Crystal; Method; Remark; Density [g/cm³]
Zr–Al–Hf–O glass (23.3 at.% Zr, 8.3 at.% Al, 3.1 at.% Hf and 65.3 at.% O); ML-r2SCAN+rVV10; a learned potential made the glass; 5.47
Si–Ca–O–N glass (25 at.% Si, 20.4 at.% Ca, 22.9 at.% O and 31.7 at.% N); ML-r2SCAN+rVV10; a learned potential made the glass; 2.94
SbTeSe glass (atomic ratio Sb:Te:Se = 30:44:26); ML-r2SCAN+rVV10; a learned potential made the glass; 5.62
Si–P–Al–O glass (24.5 at.% Si, 5 at.% P, 3.6 at.% Al and 66.9 at.% O); ML-r2SCAN+rVV10; a learned potential made the glass; 2.28
Zn–Mg–Ga–In–O glass (17.4 at.% Zn, 11.9 at.% Mg, 10.1 at.% Ga, 6.4 at.% In and 54.1 at.% O); ML-r2SCAN+rVV10; a learned potential made the glass; 5.10
amorphous Nb31Ge48S21; ML-r2SCAN+rVV10; a learned potential made the glass; 5.90
Ti–Zr–O–N glass (27.9 at.% Ti, 9.8 at.% Zr, 36.1 at.% O and 26.2 at.% N); ML-r2SCAN+rVV10; a learned potential made the glass; 4.60
amorphous Hf58Te27Bi15 oxide; ML-r2SCAN+rVV10; a learned potential made the glass; 7.90